Estimates from a network trained on simulations for real and hypothetical materials:

formula  space group  case  theory  remark  result
orthorhombic MgRuGe2  Cmcm, orthorhombic  -  ML-r2SCAN  -  formation energy -0.26 eV atom⁻¹
tetragonal CsNaTe  P4/nmm, tetragonal  Ba on the Cs site, under the most favorable growth conditions for the defect  ML-r2SCAN+rVV10 with HSE06 band edges  further charges may be stable  defect formation energy at mid-gap -0.23 eV
orthorhombic BaRaCa2Ti4S12  I2_12_12_1, orthorhombic  -  ML-r2SCAN  -  static dielectric constant ε0 48.7
monoclinic KSb5Se4O4  Cm, monoclinic  -  ML-r2SCAN+rVV10  -  electron effective mass m* 0.48 m_e